Approximate values from a learned model for real and hypothetical materials.

With ML-r2SCAN meta-GGA, we obtain for Ta0.66Si0.23Zn0.11O2.22 glass (remark: a learned potential made the glass) a static relative permittivity of 13.5.
Calculations on amorphous La43Al33Pd24 oxide with ML-r2SCAN with HSE06's shift (remark: a learned potential made the glass; this method failed a lab check) yield a predicted Tauc gap of 3.81 eV.
With ML-r2SCAN with HSE06's shift, we obtain for Al0.51W0.49O2.235 glass (remark: a learned potential made the glass; this method failed a lab check) a predicted Tauc gap of 4.32 eV.
With ML-HSE06+SOC, we obtain for a MgSSe (Se fraction 0.375)/GaAsSb (Sb fraction 0.4375) heterostructure grown on InP(001) (remark: this method failed a lab check) a valence-band edge of MgS0.625Se0.375 above that of GaAs0.5625Sb0.4375 of -2.30 eV.
With ML-r2SCAN+rVV10, we obtain for PdCuTe3 (No. 11) a bulk modulus B of 59 GPa.
With ML-r2SCAN meta-GGA, we obtain for the Sr/AlGaN2 (10-10) contact an energy per unit interface area of 0.31 J m-2.
Calculations on the YAu/AlGaAs2 (110) contact with ML-r2SCAN meta-GGA yield an energy per unit interface area of -0.29 J m-2.
Calculations on the (11-21) facet of CuSc6Sb2 (No. 189) with ML-DFT (PBEsol) yield a work function φ of 3.53 eV.
Calculations on hexagonal BN (0001) on a WN (0001) substrate, coincidence cell 2 with ML-r2SCAN+rVV10 (remark: this method failed a lab check) yield a separation work of 0.88 J m-2.
With ML-r2SCAN meta-GGA, we obtain for the ZrIr3/InAlP2 (001) contact an energy per unit interface area of 0.17 J m-2.
Calculations on amorphous Zr53Mo47 oxynitride with 23% N with ML-r2SCAN meta-GGA (remark: a learned potential made the glass) yield a static relative permittivity of 22.9.
With ML-r2SCAN+rVV10, we obtain for the (101) facet of MgBrCl (magnesium bromide chloride) (No. 11) a surface energy per unit area of 0.27 J m-2.
Calculations on an Al (111)/KI (110) Schottky contact with ML-r2SCAN+rVV10 with HSE06 band edges (remark: this method failed a lab check) yield a Schottky barrier to the conduction band of 2.15 eV.
With ML-HSE06 hybrid DFT, we obtain for La2BaGeO5 (No. 71) a predicted band-gap energy of 2.29 eV.
Calculations on a Sr0.5Pb0.5Hf0.25Sn0.75O3/NaNbO3 heterostructure grown on NdScO3(001) with an ML model of a dielectric-dependent hybrid+SOC (remark: this method failed a lab check) yield a conduction-band edge of NaNbO3 above that of Sr0.5Pb0.5Hf0.25Sn0.75O3 of -1.58 eV.
With ML-r2SCAN meta-GGA, we obtain for an amorphous SiO2/HfO2 gate stack with 50% Ac–50% V oxide dipole layer (remark: a learned potential made the glass; this method failed a lab check; the HfO2 is largely crystalline) a ΔV_th of -0.407 V.
With ML-HSE06 hybrid DFT, we obtain for Ti4Ag2O9 (No. 165) a predicted band-gap energy of 3.33 eV.
With ML-r2SCAN meta-GGA, we obtain for Ba3Ca2Cu3Ge10P13 (P21/m) a hole mass of 0.68 m₀.
With ML-RPBE, we obtain for the (10-12) facet of AsSn (No. 194) a ΔE_OH* (RPBE) of 0.02 eV.
With ML-r2SCAN meta-GGA, we obtain for the (110) facet of Nd3Si2S8F (No. 15) a surface energy per unit area of 0.50 J m-2.
With ML-r2SCAN meta-GGA, we obtain for Pt3La2P (No. 69) a predicted band-gap energy of 0.00 eV.
Calculations on Ga3NbZr4 (No. 123) with ML-r2SCAN meta-GGA yield an ω_p of 3.30 eV.
Calculations on FeAs3Ir2Se3 (No. 16) with ML-r2SCAN meta-GGA (remark: without LO-TO splitting) yield an ω_max(Γ) of 310 cm⁻¹.
With ML-r2SCAN+rVV10, we obtain for VTa15W16O88 (No. 160) an E_form of -2.66 eV/atom.
Calculations on Ca3RhCu (Pmmn) with ML-r2SCAN meta-GGA yield an ω_p of 3.20 eV.
Calculations on CrAlZnSe4 (No. 74) with ML-r2SCAN meta-GGA yield a predicted band-gap energy of 1.31 eV.
Calculations on an isolated Y solute atom in Rh (rhodium) (No. 225) with ML-r2SCAN meta-GGA yield a solution energy E_sol (elemental solute reference) of -1.12 eV.
Calculations on Co3Cr9Mn2N5 (No. 150) with ML-r2SCAN meta-GGA yield an average linear thermal expansion coefficient at 300 K of 9.7 ×10⁻⁶ K⁻¹.
With ML-r2SCAN meta-GGA, we obtain for a neutral vacancy on the gold sublattice in Au2Hg3Cd3BaK (No. 107) (gold chemical potential at its upper limit) a ΔE_f of 0.84 eV.
With ML-DD-RSH-CAM, we obtain for potassium-site barium in LiNaK4P18 (No. 1) (remark: further charges may be stable) a (0/1+) CTL above the VBM of 2.68 eV.
Calculations on Ti2ScSb (No. 131) with ML-r2SCAN+rVV10 yield an E_form of -0.48 eV/atom.
With ML-r2SCAN meta-GGA, we obtain for K2BO3H (No. 55) a bulk modulus B of 39.5 GPa.